SnPa$_{3}$S$_{4}$ (I4/mmm) by ML-r2SCAN meta-GGA → bulk modulus B$_{0}$ 97 GPa